CaCO₃ (Pnma, no. 62), (0 1 1) surface / ML-r2SCAN / ionisation energy 5.88 eV
CdZn₃Te₄ (Pmn2₁, no. 31), (0 1 0) surface / ML-r2SCAN / ionisation energy 5.40 eV
Na₂Mn₂Si₂O₇ (P2/m, no. 10), (0 1 0) surface / ML-r2SCAN / ionisation energy 4.03 eV
Ni3Bi2O6 (Cmmm), (111) surface / ML-r2SCAN+U+rVV10 / ionisation energy 4.94 eV
Sr₈PdHf₇O₂₄ (P3̄m1, no. 164), (101̄2) surface / ML-r2SCAN+rVV10 / ionisation energy 4.78 eV
ScLaSe₃ (Pnma, no. 62), (0 0 1) surface / ML-r2SCAN / ionisation energy 5.60 eV
Rb₂S (P3̄m1, no. 164), (0001) surface / ML-r2SCAN+rVV10 / ionisation energy 2.43 eV
ZnBe₅N₄ (P3m1, no. 156), (112̄0) surface / ML-r2SCAN / ionisation energy 4.86 eV
MnV₂O₇ (Cc, no. 9), (3 1 1̄) surface / ML-r2SCAN+U+rVV10 / ionisation energy 8.06 eV
InRhCl₆ (R3̄, no. 148), (011̄2) surface / ML-r2SCAN / ionisation energy 7.55 eV
TlAgNpS3 (Cmcm), (130) surface / ML-r2SCAN / ionisation energy 4.89 eV
Hf₂Zr₃Ag₁₀H₄O₁₀F₆ (C2/c, no. 15), (0 1 0) surface / ML-r2SCAN / ionisation energy 5.49 eV
K₂NaScF₆ (Fm3̄m, no. 225), (3 1 1) surface / ML-r2SCAN+rVV10 / ionisation energy 7.38 eV
C₄H₆O₂N₄ (Cmcm, no. 63), (1 0 1) surface / ML-r2SCAN / ionisation energy 6.68 eV
Zn₃Sn₂P₄Te (Cmc2₁, no. 36), (0 1 0) surface / ML-r2SCAN+rVV10 / ionisation energy 5.15 eV
C₂H₅Cl (P2₁/c, no. 14), (3 0 2̄) surface / ML-r2SCAN+rVV10 / ionisation energy 6.78 eV
NpTe6As2P2S6 (I41/a), (112) surface / ML-r2SCAN+rVV10 / ionisation energy 5.54 eV
SrMnBeP₂ (P2₁/m, no. 11), (1 1 1̄) surface / ML-r2SCAN / ionisation energy 3.66 eV
SbAu₃N₄ (Cm, no. 8), (0 1 0) surface / ML-r2SCAN / ionisation energy 5.24 eV
LiCaGaF₆ (P3̄1c, no. 163), (101̄2) surface / ML-r2SCAN / ionisation energy 8.84 eV
BeAlPTe (R3m, no. 160), (112̄0) surface / ML-r2SCAN / ionisation energy 5.58 eV
CaTe₅O₈ (P2₁/c, no. 14), (0 1 1) surface / ML-r2SCAN / ionisation energy 5.57 eV
Ba₂MnO₃ (Pnma, no. 62), (1 0 1) surface / ML-r2SCAN / ionisation energy 1.94 eV
Ga₃BN₄ (I4̄2m, no. 121), (1 1 0) surface / ML-r2SCAN / ionisation energy 5.84 eV